Learned estimates of DFT results for materials that may not exist (not simulated directly)

At the ML-DFT (r2SCAN) level, Li2BeF4 (space group Cmcm) shows an electronic permittivity of 1.93.

At the ML-hybrid DFT (HSE06) level, rhombohedral Mg3MoO6 (space group No. 146) shows an electronic permittivity of 4.03.

At the ML-DFT (r2SCAN) level, monoclinic K4Ca3S5 (space group No. 15) shows an electronic permittivity of 3.40.

At the ML-hybrid DFT (HSE06) level, ThTi2Ga2SiO9 (space group P21) shows an electronic permittivity of 4.52.

At the ML-hybrid DFT (HSE06) level, trigonal CsVRe2O8 (space group No. 164) shows an electronic permittivity of 3.26.

At the ML-hybrid DFT (HSE06) level, rhombohedral Zn3(PO4)2 (space group No. 166) shows an electronic permittivity of 3.11.

According to ML-DFT (r2SCAN), Ca2Al2WSe2O12 (space group Cc) has an electronic permittivity by r2SCAN of 3.61.

At the ML-hybrid DFT (HSE06) level, tetragonal ordered Ba0.5Sr0.5AgOF (space group No. 99) shows an electronic permittivity of 3.63.